Machine-learning estimates, not calculations

formula; functional; remark; work of separation [J/m²]
TiTc(110)/Pd2Ge(10-10) stack; ML-estimated r2SCAN+rVV10; -; 4.05
Cmcm YGe3(021) on Cmcm Sr2Ta2O7(010); ML-estimated r2SCAN+rVV10; this method failed a lab check: work of separation; 0.53